formula  symmetry  method  bulk modulus B_0 [GPa]
BInLa2O  P4/mmm  ML-r2SCAN+rVV10  85